amorphous B67Ge33 oxide by ML-DFT-r2SCAN (remark: a learned potential made the glass) -> static relative permittivity εr 4.20